# Learned estimates of DFT results for possibly hypothetical materials

Ca5Sb3Br [P63/mcm]; ML-r2SCAN+rVV10; estimated E_g 0.40 eV